Machine-learning estimates for materials that may not exist (not first-principles results):

[ML-r2SCAN+rVV10] Y2AgAuS4 in P-6m2: bulk modulus B = 60 GPa
[ML-r2SCAN] Zr2Ir3Si5 in Ibam: bulk modulus B = 201 GPa
[ML-r2SCAN+rVV10] K3LiPb3O8 in P-1: bulk modulus B = 66 GPa
[ML-r2SCAN] CoNiAs4 in P2_1/c: bulk modulus B = 129 GPa